tetragonal SeCo4P2 (P4_2/mnm)
functional: ML-r²SCAN
compression modulus: 170 GPa